Rough figures, taken from calculations and perturbed at random

At the approximate DFT-HSE06 level, Cl on O's site next to F on O's site in monoclinic ZrO2 in P21/c shows a (0/2-) defect level below the bottom of the conduction band of -0.14 eV. According to approximate DFT-HSE06, a N dopant on an O site in ferroelectric orthorhombic HfO<sub>2</sub> has a (2+/+) defect level below the bottom of the conduction band of 4.38 eV.